Machine-learning estimates, not calculations

Calculations on Al on Sr's site next to Te on O's site in antiferrodistortive SrTiO3 with ML-HSE06 yield a neutral binding energy of 0.69 eV.